Estimates from a network trained on simulations for materials that may not exist

When the (100) surface of Rh in Cmcm is calculated with ML-r²SCAN, the specific surface energy is 2.50 J/m^2.
We ran ML-PBEsol on Sc3Cd in Pm-3m and found that its electrical resistivity at 300 K is 52 μΩ cm.
When amorphous Sb10Si14Se55S21 is calculated with ML-r2SCAN+D3 (remark: a learned potential made the glass), the ΔEf is -0.22 eV per atom.
We ran ML-r²SCAN on Ir in contact with H-terminated diamond(111) and found that its interfacial energy σ is 1.87 J/m^2.
When tetragonal SrSe3 in #113 is calculated with ML-r²SCAN, the electronic dielectric permittivity εel (r2SCAN meta-GGA) is 7.72.
When tetragonal Pt2Si2Sn in #136 is calculated with ML-r²SCAN, the unscreened plasma frequency ωp from the r²SCAN functional is 5.10 eV.
When amorphous AsSbTeSe (atomic ratio As:Sb:Te:Se = 11:25:29:35) is calculated with ML-r2SCAN+D3 (remark: a learned potential made the glass), the predicted band gap excluding tail states is 1.16 eV.
We ran ML-r²SCAN on La3YSe6 in Ia-3 and found that its average linear thermal expansivity at T = 300 K is 8.1 10⁻⁶/K.
When monoclinic Tc9Pt2 in #12 is calculated with ML-r²SCAN, the Drude plasma energy ħΩ_p is 5.20 eV.
We ran ML-r2SCAN+rVV10 on trigonal Ca2SnSe3(01-11) in #164 and found that its specific surface energy is 0.46 J/m^2.
When Mg on the In site (Mg_In) in cubic ordered In0.25Al0.75P in #215 is calculated with ML-HSE06 (remark: further charges may be stable), the E(0/-1) - E_VBM is 0.12 eV.
When Pb4Y3BiO14 in R-3m is calculated with ML-r²SCAN, the total (electronic + ionic) dielectric constant is 27.1.
When L10 MnPt(001) on cubic Ca3SnO(110) is calculated with ML-r2SCAN+rVV10 (remark: this method failed a lab check), the ideal work of separation is 1.94 J/m^2.
We ran ML-r²SCAN on amorphous ScH (atomic ratio Sc:H = 91:9, mass density 2.144 g cm⁻³) (remark: a learned potential made the glass) and found that its ε(0) is 14.9.
When monoclinic Y5Te4I in #5 is calculated with ML-r2SCAN+rVV10, the bulk elastic modulus is 59 GPa.
When triclinic NbSeOBr2 in #2 is calculated with ML-r2SCAN+rVV10, the conduction-band effective mass is 1.80 m_0.
When rhombohedral Zn2Y2O5(11-20) in #160 (from the bulk band edges) is calculated with ML-r²SCAN, the ionization potential is 4.91 eV.
We ran ML-r²SCAN on the (001) surface of NaSi2 in P43212 and found that its E_ads of OOH (r2SCAN) is 2.57 eV.
We ran ML-r²SCAN on a-ZrO2 with a crystalline Pd3VC4 metal gate, with 2 O/nm² at the interface (remark: a learned potential made the glass) and found that its unrelaxed Wad is 2.87 J/m^2.
When amorphous SnGeTeSe (atomic ratio Sn:Ge:Te:Se = 17:23:34:26) is calculated with ML-r2SCAN+rVV10 (remark: a learned potential made the glass), the mass density is 5.37 g/cm^3.
We ran ML-r2SCAN+rVV10 with HSE06 band edges on monolayer SnSe2 on Co(0001) (remark: this method failed a lab check) and found that its ΦBn is 0.12 eV.
When orthorhombic CaB2C6 in #42 is calculated with ML-r²SCAN, the electronic part of the relative permittivity (εel) is 10.8.
We ran ML-HSE06 on monoclinic TeSiO4 in #5 and found that its electronic part of the relative permittivity (εel) is 3.26.
When Fr3As2Cl9 in Pnma is calculated with ML-r²SCAN, the electronic part of the relative permittivity (εel) is 3.62.